formula; symmetry; functional; result
cubic protactinium germanide PaGe; Fm-3m, #225; ML-r²SCAN, quasi-harmonic to first order; mean linear thermal expansion at 300 K by r2SCAN 8 10⁻⁶/K
rhombohedral Nd-Cu-Al compound NdCuAl; R-3m, #166; ML-r2SCAN; mean linear thermal expansion at 300 K 14 ppm/K
trigonal lutetium nickel germanide Lu₄Ni₇Ge₁₄; P-3m1, #164; ML-r²SCAN, quasi-harmonic to first order; mean linear thermal expansion at 300 K by r2SCAN 13 10⁻⁶/K
hexagonal niobium gold carbide Nb₃AuC₂; P6₃/mmc, #194; ML-r²SCAN, quasi-harmonic to first order; mean linear thermal expansion at 300 K by r2SCAN 7 10⁻⁶/K
Mg2GeO4; Fd-3m; ML-r²SCAN, quasi-harmonic to first order; mean linear thermal expansion at 300 K by r2SCAN 7 10⁻⁶/K
triclinic vanadium tungsten oxide V₂W₄O₁₇; P-1, #2; ML-r²SCAN, quasi-harmonic to first order; mean linear thermal expansion at 300 K by r2SCAN 10 10⁻⁶/K
rhombohedral mercury zinc telluride HgZnTe₂; R3m, #160; ML-r²SCAN+rVV10; mean linear thermal expansion at 300 K 6 ppm/K
monoclinic Hg₃Te₄S₂; C2/m, #12; ML-r²SCAN+rVV10, quasi-harmonic to first order; mean linear thermal expansion at 300 K by r2SCAN 19 10⁻⁶/K
monoclinic Bi₄HgHf₂Te₄S₆; P2₁, #4; ML-r²SCAN+rVV10; mean linear thermal expansion at 300 K 13 ppm/K
Sr4Te6S19; I23; ML-r²SCAN, quasi-harmonic to first order; mean linear thermal expansion at 300 K by r2SCAN 21 10⁻⁶/K
hexagonal Zr-Zn-Au compound ZrZnAu; P-62m, #189; ML-r²SCAN, quasi-harmonic to first order; mean linear thermal expansion at 300 K by r2SCAN 12 10⁻⁶/K
trigonal lead titanium oxide PbTi₂O₆; P-31m, #162; ML-r²SCAN, quasi-harmonic to first order; mean linear thermal expansion at 300 K by r2SCAN 7 10⁻⁶/K
tetragonal Ba₂Co₄Si₃Sn; I4/mmm, #139; ML-r²SCAN, quasi-harmonic to first order; mean linear thermal expansion at 300 K by r2SCAN 13 10⁻⁶/K
Ba6AsN; C2/m; ML-r2SCAN; mean linear thermal expansion at 300 K 17 ppm/K
orthorhombic La-Pd-Bi compound LaPdBi; Cmmm, #65; ML-r²SCAN, quasi-harmonic to first order; mean linear thermal expansion at 300 K by r2SCAN 13 10⁻⁶/K
monoclinic Sc₆C₃As; P2₁/m, #11; ML-r2SCAN; mean linear thermal expansion at 300 K 9 ppm/K
orthorhombic indium tin oxide In₂SnO₂; Pbcm, #57; ML-r2SCAN; mean linear thermal expansion at 300 K 14 ppm/K
tetragonal barium beryllium nitride BaBe₂N₂; I4/mcm, #140; ML-r²SCAN, quasi-harmonic to first order; mean linear thermal expansion at 300 K by r2SCAN 10 10⁻⁶/K
Sr5BiAs2; I4/mcm; ML-r²SCAN+rVV10, quasi-harmonic to first order; mean linear thermal expansion at 300 K by r2SCAN 17 10⁻⁶/K
orthorhombic TiSc₄ZrTb₄Se₁₆; P2₁2₁2₁, #19; ML-r²SCAN, quasi-harmonic to first order; mean linear thermal expansion at 300 K by r2SCAN 12 10⁻⁶/K
Sr2Eu3Co10As10; C2/c; ML-r²SCAN, quasi-harmonic to first order; mean linear thermal expansion at 300 K by r2SCAN 13 10⁻⁶/K
orthorhombic CdCa₂SrSi₂Ge₂O₁₂; Pmc2₁, #26; ML-r²SCAN, quasi-harmonic to first order; mean linear thermal expansion at 300 K by r2SCAN 8 10⁻⁶/K
monoclinic rubidium lanthanum cerium sulfide Rb₃La₂CeS₆; C2/m, #12; ML-r²SCAN, quasi-harmonic to first order; mean linear thermal expansion at 300 K by r2SCAN 16 10⁻⁶/K
monoclinic magnesium palladium arsenide MgPd₃As₂; C2/m, #12; ML-r²SCAN, quasi-harmonic to first order; mean linear thermal expansion at 300 K by r2SCAN 15 10⁻⁶/K
orthorhombic magnesium nickel vanadium oxide Mg₁₁Ni₂₄VO₃₆; Cmmm, #65; ML-r2SCAN; mean linear thermal expansion at 300 K 9 ppm/K
cubic Nb₃TiNO₃; Fm-3m, #225; ML-r²SCAN, quasi-harmonic to first order; mean linear thermal expansion at 300 K by r2SCAN 6 10⁻⁶/K
rhombohedral Sc₃SbTe₂; R-3m, #166; ML-r²SCAN+rVV10, quasi-harmonic to first order; mean linear thermal expansion at 300 K by r2SCAN 12 10⁻⁶/K
orthorhombic Cu-Au-Al compound CuAuAl; Ama2, #40; ML-r²SCAN, quasi-harmonic to first order; mean linear thermal expansion at 300 K by r2SCAN 16 10⁻⁶/K
Sr7Ni; C2/c; ML-r²SCAN, quasi-harmonic to first order; mean linear thermal expansion at 300 K by r2SCAN 19 10⁻⁶/K
triclinic Mg₆Mn₂SiW₃O₁₆; P1, #1; ML-r2SCAN; mean linear thermal expansion at 300 K 7 ppm/K
Tl3VS4; P-421m; ML-r²SCAN+rVV10; mean linear thermal expansion at 300 K 22 ppm/K
orthorhombic La-Nb-Ni compound LaNb₂Ni; Imma, #74; ML-r²SCAN, quasi-harmonic to first order; mean linear thermal expansion at 300 K by r2SCAN 8 10⁻⁶/K